- melt-quenched amorphous Si$_{31.1}$Ta$_{3.5}$O$_{55}$N$_{10.5}$: an ML model of a learned potential density 2.92 g/cm³
- LaNi$_{9}$Y$_{2}$ (space group No. 147): ML-DFT (r2SCAN) bulk modulus 131 GPa
- GaHfLuO$_{5}$ (space group No. 10): ML-GW (G₀W₀@r2SCAN) estimated band gap 6.00 eV
- NiAgIn2 (space group Imm2): ML-DFT (r2SCAN) plasma frequency 6.18 eV
- 1L-HfSe$_{2}$ contacted by TiN(100): ML-r2SCAN+rVV10 with HSE06 band edges (remark: this method failed a lab check) electron barrier 0.14 eV
- I$_{2}$K$_{5}$O$_{2}$Rb (space group No. 55): ML-r2SCAN+rVV10 estimated band gap 1.70 eV
- melt-quenched amorphous MoCH (atomic ratio Mo:C:H = 49:39:12, density 2.418 g/cm³): ML-DFT (r2SCAN) (remark: a learned potential made the glass) static dielectric constant 15.6
- melt-quenched amorphous IrTeSe (atomic ratio Ir:Te:Se = 35:34:31): ML-r2SCAN+rVV10 (remark: a learned potential made the glass) Young's modulus 48.6 GPa
- amorphous Si56Y34Al10 oxynitride with 15% N: an ML model of a learned potential density 3.53 g/cm³
- O$_{5}$U$_{2}$ (space group No. 55): ML-DFT (r2SCAN) shear modulus 64 GPa
- AsCdInS (space group No. 160), point defect Ni$_{\mathrm{In}}$: ML-hybrid DFT (HSE06) (remark: further charges may be stable) transition level above valence band (0/-1) 0.23 eV
- BaNa$_{2}$O$_{4}$Ti (space group No. 121), (101) slab: ML-r2SCAN+D4 ionization energy 4.26 eV
- melt-quenched amorphous GeAsSbTe (atomic ratio Ge:As:Sb:Te = 42:18:15:25): ML-r2SCAN+rVV10 (remark: a learned potential made the glass) formation energy 0.10 eV/atom
- Cr4S(PS4)2 (space group P63/mmc): ML-hybrid DFT (HSE06) estimated band gap 1.75 eV
- SbTe2Se6 (space group P-31m): ML-r2SCAN+rVV10 estimated band gap 0.00 eV
- R$\bar{3}$m Sb$_{2}$Te$_{2}$Se(0001) covered by P4$_{2}$/mnm MgF$_{2}$(100): ML-r2SCAN+rVV10 with HSE06 band edges valence offset (film less substrate) -6.60 eV
- Mg2Au (space group P-62m), (11-20) surface: ML-DFT (r2SCAN) surface energy 0.92 J/m2
- GaMnS$_{4}$Sc (space group No. 74), interstitial S diffusion, path: the easiest: ML-r2SCAN on a learned potential's paths migration barrier 0.37 eV
- Pt6Pd5Sn (space group Immm): ML-DFT (r2SCAN) plasma frequency 4.37 eV
- HfO$_{5}$Ti$_{2}$ (space group No. 194): ML-r2SCAN+U estimated band gap 0.61 eV
- Ti$_{3}$Cu$_{4}$/InGaP$_{2}$(110) metal-semiconductor junction: ML-r2SCAN with HSE06 band edges (remark: this method failed a lab check) electron barrier 0.76 eV
- LaNaO$_{7}$P$_{2}$ (space group No. 62): ML-DFT (r2SCAN) energy of formation -2.91 eV/atom
- CdH$_{6}$IrNa$_{2}$ (space group No. 164): ML-DFT (r2SCAN) estimated band gap 0.41 eV
- melt-quenched amorphous GeSiTe (atomic ratio Ge:Si:Te = 18:52:30): ML-r2SCAN with HSE06's shift (remark: a learned potential made the glass; this method failed a lab check) estimated Tauc gap 0.81 eV
- R-3m NaScO2(10-14) on I4/mmm La2O2Te(103): ML-r2SCAN+rVV10 with HSE06 band edges valence offset (film less substrate) -2.51 eV
- Hf$_{9}$InSn$_{2}$ (space group No. 123), (110) slab: ML-DFT (r2SCAN) work function 3.83 eV
- melt-quenched amorphous InSe (atomic ratio In:Se = 22:78): ML-r2SCAN+rVV10 (remark: a learned potential made the glass) formation energy -0.25 eV/atom
- Cr$_{2}$Na$_{2}$Se$_{6}$Si (space group No. 12), neutral point defect v$_{\mathrm{Se}}$, Se-rich: ML-DFT (r2SCAN) defect formation energy 2.54 eV
- SmTiSe3 (space group Pnma): ML-r2SCAN+U and HSE06 electronic permittivity 9.6
- Mg2TeS (space group Cm), Te on Mg's site: ML-r2SCAN+rVV10 with HSE06 band edges (remark: further charges may be stable) transition level above valence band (+1/0) 0.93 eV
- As$_{2}$MgO$_{8}$Sn (space group No. 6): ML-DFT (r2SCAN) shear modulus 44.3 GPa
- La3Zn2Al (space group P-3m1): ML-r2SCAN+rVV10 energy of formation -0.34 eV/atom